Estimated by a model fitted to DFT

- P4/nmm WO3(001) on Pbcn Rh2O3(100): ML-estimated r2SCAN+rVV10 work of separation 1.1 J/m²
- CuAu3(100) on RuO2(100): ML-estimated r2SCAN+rVV10 work of separation 1.7 J/m²